Learned estimates of DFT results for materials that may not exist (not calculations):

formula  theory  remark  work of separation W_sep [J m-2]
two-layer LiTaCl6 slab  ML-r2SCAN+rVV10  this method failed a lab check  0.21
two-layer Ta2CTe2 slab  ML-r2SCAN+rVV10  this method failed a lab check  0.38
bilayer VTe2  ML-r2SCAN+rVV10  this method failed a lab check  0.36
two-layer CrSiS3 slab  ML-r2SCAN+rVV10  this method failed a lab check  0.27
two-layer TaV2Te2 slab  ML-r2SCAN+rVV10  this method failed a lab check  0.38
bilayer BiSe2O5(OH)  ML-r2SCAN+rVV10  this method failed a lab check  0.30
bilayer AuBr  ML-r2SCAN+rVV10  this method failed a lab check  0.25
two-layer AlSiSe3 slab  ML-r2SCAN+rVV10  this method failed a lab check  0.25
two-layer MnTe2 slab  ML-r2SCAN+rVV10  this method failed a lab check  0.38
two-layer Bi2SeS2 slab  ML-r2SCAN+rVV10  this method failed a lab check  0.27
two-layer TaRuS4 slab  ML-r2SCAN+rVV10  this method failed a lab check  0.36
bilayer ScAgCl2S6  ML-r2SCAN+rVV10  this method failed a lab check  0.24
two-layer Mg2Tl2Se5 slab  ML-r2SCAN+rVV10  this method failed a lab check  0.28
two-layer ThTe3 slab  ML-r2SCAN+rVV10  this method failed a lab check  0.29
bilayer Sn2BiSe2  ML-r2SCAN+rVV10  this method failed a lab check  0.41
two-layer In2Se5 slab  ML-r2SCAN+rVV10  this method failed a lab check  0.32